Estimated by a model fitted to DFT

Crystal & Space group & Case & Theory & Remark & Result \\
\hline
HfO2 & Pca21 & Fe_int [+3], polar orthorhombic & ML-predicted r2SCAN & - & energy barrier for diffusion (excluding formation) 2.71 eV \\
MgO & Fm-3m & Cl_O-Cl_O pair & ML-HSE06 & - & binding energy associated with Cl_O(+1) + Cl_O(+1) → Cl_O–Cl_O(+2) -0.25 eV \\
hexagonal La2O3 & P-3m1 & nearest-neighbour pair of the Zr_La substitutional defect and W occupying one La site & ML-HSE06 & - & neutral binding energy 0.73 eV \\
wurtzite GaN & P63mc & Be on the Ga sublattice immediately neighbouring the N interstitial & surrogate HSE06 & - & binding energy (attraction positive) for Be_Ga(-1) + N_i(+1) → Be_Ga–N_i(0) 1.59 eV \\
alpha-quartz GeO2 & P3121 & nearest-neighbour pair of Ni on the Ge sublattice and Ti at a site normally held by Ge & ML-HSE06 & shallow levels aren't counted & E(+2/+1) − E_VBM 0.05 eV \\
beta-Si3N4 & P63/m & nearest-neighbour configuration of one Re atom in place of a host Si atom and a single N vacancy & estimated HSE06 & shallow levels aren't counted & -2/-3 level, VBM-referenced 5.34 eV \\
wurtzite ZnO & - & Ag atom occupying a Zn site next to a Ca atom occupying a Zn site & ML-HSE06 & - & binding energy of the +1 complex 0.06 eV \\
monoclinic ZrO2 & - & 1NN complex of interstitial K with the O vacancy & ML-estimated HSE06 & shallow levels aren't counted & location of ε(+2/+1) above the valence band edge 3.57 eV \\
AlN & P63mc & Hf migration by the interstitial mechanism, wurtzite, charge +1 & ML-r2SCAN & - & energy barrier for diffusion (excluding formation) 1.65 eV \\
beta-SiC & - & Pd on Si's site next to Zr on Si's site & ML-predicted HSE06 & shallow levels aren't counted & CBM-referenced depth of ε(+1/0) 1.96 eV \\
wurtzite BeO & - & La on Be's site next to interstitial Cr & surrogate HSE06 & shallow levels aren't counted & energy of the -1/-2 transition above the valence band top 9.21 eV \\
C & Fd-3m & interstitial O diffusion, diamond-cubic, charge +2 & ML-predicted r2SCAN & - & rate-limiting migration barrier 3.89 eV \\
α-quartz SiO2 & P3221 & nearest-neighbor pair of interstitial lithium and a Se_O substitution & ML-estimated HSE06 & shallow levels aren't counted & location of ε(+1/-1) above the valence band edge 6.2 eV \\
anatase TiO2 & - & Sr_Ti-W_Ti complex & surrogate HSE06 & - & energy gain upon Sr_Ti(0) + W_Ti(+2) → Sr_Ti–W_Ti(+2) 0.14 eV \\
zinc-blende GaAs & - & Ba on Ga's site next to Hf on Ga's site & ML-estimated HSE06 & shallow levels aren't counted & +2/+1 ionization level above the VBM 0 eV \\
tetragonal SrTiO3 & I4/mcm & one Zn atom in place of a host Sr atom directly beside the Li_i defect & estimated HSE06 & shallow levels aren't counted & +1/-1 charge-state transition energy above the VBM 3.29 eV \\